Neural-network predictions for real and hypothetical materials (not first-principles results)

Calculations on amorphous SiO2/HfO2 with an oxide layer of 50% Lu and 50% Y with ML-r²SCAN (remark: a learned potential made the glass; this method failed a lab check; the HfO2 is largely crystalline) yield a change in threshold voltage of -0.31 V.
Calculations on the amorphous SiO2/HfO2 interface with 10.9×10¹⁴ cations per cm² (50% B, 50% Ti) added as an oxide layer with ML-r²SCAN (remark: a learned potential made the glass; this method failed a lab check; the HfO2 is largely crystalline) yield a change in threshold voltage of -0.11 V.
With ML-r²SCAN, we obtain for (Sm,Gd)O_x-inserted amorphous SiO2/HfO2 (inserted cations: 75% Sm, 25% Gd) (remark: a learned potential made the glass; this method failed a lab check; the HfO2 is largely crystalline) a change in threshold voltage of -0.49 V.
With ML-r²SCAN, we obtain for (In,Po)O_x-inserted amorphous SiO2/HfO2 (inserted cations: 50% In, 50% Po) (remark: a learned potential made the glass; this method failed a lab check; the HfO2 is largely crystalline) a change in threshold voltage of -0.58 V.
Calculations on (Li,Mg)O_x-inserted amorphous SiO2/HfO2 (inserted cations: 50% Li, 50% Mg) with ML-r²SCAN (remark: a learned potential made the glass; this method failed a lab check; the HfO2 is largely crystalline) yield a change in threshold voltage of -0.66 V.
Calculations on (Zr,La)O_x-inserted amorphous SiO2/HfO2 (inserted cations: 75% Zr, 25% La) with ML-r²SCAN (remark: a learned potential made the glass; this method failed a lab check; the HfO2 is largely crystalline) yield a change in threshold voltage of -0.26 V.
Calculations on amorphous SiO2/HfO2 with an oxide layer of 75% Mo and 25% Sm with ML-r²SCAN (remark: a learned potential made the glass; this method failed a lab check; the HfO2 is largely crystalline) yield a change in threshold voltage of -0.30 V.
With ML-r²SCAN, we obtain for (Ge,Sc)O_x-inserted amorphous SiO2/HfO2 (inserted cations: 75% Ge, 25% Sc) (remark: a learned potential made the glass; this method failed a lab check; the HfO2 is largely crystalline) a change in threshold voltage of -0.07 V.
Calculations on (Y,Dy)O_x-inserted amorphous SiO2/HfO2 (inserted cations: 75% Y, 25% Dy) with ML-r²SCAN (remark: a learned potential made the glass; this method failed a lab check; the HfO2 is largely crystalline) yield a change in threshold voltage of -0.39 V.
With ML-r²SCAN, we obtain for (Ca,Sn)O_x-inserted amorphous SiO2/HfO2 (inserted cations: 50% Ca, 50% Sn) (remark: a learned potential made the glass; this method failed a lab check; the HfO2 is largely crystalline) a change in threshold voltage of -0.47 V.
Calculations on (V,Ba)O_x-inserted amorphous SiO2/HfO2 (inserted cations: 75% V, 25% Ba) with ML-r²SCAN (remark: a learned potential made the glass; this method failed a lab check; the HfO2 is largely crystalline) yield a change in threshold voltage of -0.59 V.
Calculations on (Zr,Y)O_x-inserted amorphous SiO2/HfO2 (inserted cations: 75% Zr, 25% Y) with ML-r²SCAN (remark: a learned potential made the glass; this method failed a lab check; the HfO2 is largely crystalline) yield a change in threshold voltage of -0.15 V.
With ML-r²SCAN, we obtain for (Rb,U)O_x-inserted amorphous SiO2/HfO2 (inserted cations: 75% Rb, 25% U) (remark: a learned potential made the glass; this method failed a lab check; the HfO2 is largely crystalline) a change in threshold voltage of -1.34 V.
With ML-r²SCAN, we obtain for (Li,Ce)O_x-inserted amorphous SiO2/HfO2 (inserted cations: 75% Li, 25% Ce) (remark: a learned potential made the glass; this method failed a lab check; the HfO2 is largely crystalline) a change in threshold voltage of -0.84 V.
Calculations on (La,Pb)O_x-inserted amorphous SiO2/HfO2 (inserted cations: 75% La, 25% Pb) with ML-r²SCAN (remark: a learned potential made the glass; this method failed a lab check; the HfO2 is largely crystalline) yield a change in threshold voltage of -0.74 V.
Calculations on (Ti,Tm)O_x-inserted amorphous SiO2/HfO2 (inserted cations: 50% Ti, 50% Tm) with ML-r²SCAN (remark: a learned potential made the glass; this method failed a lab check; the HfO2 is largely crystalline) yield a change in threshold voltage of -0.10 V.
Calculations on (Gd,B)O_x-inserted amorphous SiO2/HfO2 (inserted cations: 75% Gd, 25% B) with ML-r²SCAN (remark: a learned potential made the glass; this method failed a lab check; the HfO2 is largely crystalline) yield a change in threshold voltage of -0.36 V.
With ML-r²SCAN, we obtain for (Al,V)O_x-inserted amorphous SiO2/HfO2 (inserted cations: 50% Al, 50% V) (remark: a learned potential made the glass; this method failed a lab check; the HfO2 is largely crystalline) a change in threshold voltage of 0.03 V.
With ML-r²SCAN, we obtain for amorphous SiO2/HfO2 with an oxide layer of 75% V and 25% Sr (remark: a learned potential made the glass; this method failed a lab check; the HfO2 is largely crystalline) a change in threshold voltage of -0.47 V.
Calculations on (Ce,La)O_x-inserted amorphous SiO2/HfO2 (inserted cations: 75% Ce, 25% La) with ML-r²SCAN (remark: a learned potential made the glass; this method failed a lab check; the HfO2 is largely crystalline) yield a change in threshold voltage of -0.51 V.
With ML-r²SCAN, we obtain for (Pm,Ge)O_x-inserted amorphous SiO2/HfO2 (inserted cations: 50% Pm, 50% Ge) (remark: a learned potential made the glass; this method failed a lab check; the HfO2 is largely crystalline) a change in threshold voltage of -0.29 V.
With ML-r²SCAN, we obtain for (Ca,U)O_x-inserted amorphous SiO2/HfO2 (inserted cations: 50% Ca, 50% U) (remark: a learned potential made the glass; this method failed a lab check; the HfO2 is largely crystalline) a change in threshold voltage of -0.38 V.
Calculations on (In,Yb)O_x-inserted amorphous SiO2/HfO2 (inserted cations: 50% In, 50% Yb) with ML-r²SCAN (remark: a learned potential made the glass; this method failed a lab check; the HfO2 is largely crystalline) yield a change in threshold voltage of -0.17 V.
With ML-r²SCAN, we obtain for GdO_x-inserted amorphous SiO2/HfO2 at a cation dose of 3.6×10¹⁴ cm⁻² (remark: a learned potential made the glass; this method failed a lab check; the HfO2 is largely crystalline) a change in threshold voltage of -0.45 V.
Calculations on amorphous SiO2/HfO2 with an oxide layer of 50% Mg and 50% Li, at 10.9×10¹⁴ cations/cm² with ML-r²SCAN (remark: a learned potential made the glass; this method failed a lab check; the HfO2 is largely crystalline) yield a change in threshold voltage of -0.65 V.
With ML-r²SCAN, we obtain for (Al,Gd)O_x-inserted amorphous SiO2/HfO2 (inserted cations: 75% Al, 25% Gd) (remark: a learned potential made the glass; this method failed a lab check; the HfO2 is largely crystalline) a change in threshold voltage of -0.05 V.
Calculations on (In,Ta)O_x-inserted amorphous SiO2/HfO2 (inserted cations: 50% In, 50% Ta) with ML-r²SCAN (remark: a learned potential made the glass; this method failed a lab check; the HfO2 is largely crystalline) yield a change in threshold voltage of -0.12 V.
With ML-r²SCAN, we obtain for amorphous SiO2/HfO2 with an oxide layer of W, at 10.9×10¹⁴ cations/cm² (remark: a learned potential made the glass; this method failed a lab check; the HfO2 is largely crystalline) a change in threshold voltage of -0.22 V.
Calculations on (Eu,Dy)O_x-inserted amorphous SiO2/HfO2 (inserted cations: 75% Eu, 25% Dy) with ML-r²SCAN (remark: a learned potential made the glass; this method failed a lab check; the HfO2 is largely crystalline) yield a change in threshold voltage of -0.41 V.
Calculations on amorphous SiO2/HfO2 with an oxide layer of 75% P and 25% Tl with ML-r²SCAN (remark: a learned potential made the glass; this method failed a lab check; the HfO2 is largely crystalline) yield a change in threshold voltage of -0.81 V.
Calculations on amorphous SiO2/HfO2 with an oxide layer of 75% Mg and 25% Y with ML-r²SCAN (remark: a learned potential made the glass; this method failed a lab check; the HfO2 is largely crystalline) yield a change in threshold voltage of -0.37 V.
With ML-r²SCAN, we obtain for (Dy,Y)O_x-inserted amorphous SiO2/HfO2 (inserted cations: 50% Dy, 50% Y) (remark: a learned potential made the glass; this method failed a lab check; the HfO2 is largely crystalline) a change in threshold voltage of -0.39 V.